| Formula | Symmetry | Method | Predicted band gap [eV] |
|---|---|---|---|
| Fr2AgRhCl6 | Fm-3m | ML-HSEsol | 2.28 |
| LuMoO4Br | P-1 | ML-HSE06 | 2.94 |
| Hg3Mg3Te2S4 | P-4m2 | ML-HSE06 | 1.00 |
| La3LuO6 | C2/m | ML-HSE06 | 5.08 |
| KAlCr4S8 | F-43m | ML-HSE06 | 2.35 |
| NaFeAs2O7 | P21/c | ML-HSE06 | 4.11 |
| BaAgScTe3 | P21/m | ML-HSE06 | 0.98 |
| Mg7Hg8OsSe16 | P1 | ML-HSE06 | 0.60 |
| BaY4S7 | Amm2 | ML-GW (G0W0@r2SCAN) | 2.22 |
| Cs2KAsF6 | P1 | ML-HSE06 | 6.14 |
| AlCrNb2O8 | Imm2 | ML-HSE06 | 3.35 |
| KNa4Ca4(AsO4)4F | I-4 | ML-HSE06 | 5.95 |
| ordered HfGe1.5Si0.5 | C2221 | ML-HSE06 | 0.00 |
| BaMo6O12 | R-3 | ML-HSE06 | 2.09 |
| La25GaO39 | P1 | ML-HSE06 | 4.95 |
| Ga3TeSe2S | C2/m | ML-HSE06 | 1.82 |
| Ag4TeS4 | I4/m | ML-HSE06 | 0.00 |
| Sr3BeTe4 | Pm | ML-HSE06 | 2.02 |
| YSbSiO6 | P-31c | ML-HSE06 | 5.95 |
| Th2SeS5 | Pm | an ML model of an optimally tuned hybrid with spin-orbit coupling | 2.37 |
| C12H13ClO | Cc | ML-HSE06 | 4.31 |
| In3AsO6 | Pm | ML-DD-RSH-CAM with spin-orbit coupling | 3.18 |
| CsK2Ta2Nb4Sb3O24 | P-3 | ML-HSE06 | 4.38 |
| Tl2KSn2Cl7 | I4/mmm | ML-HSE06 | 2.03 |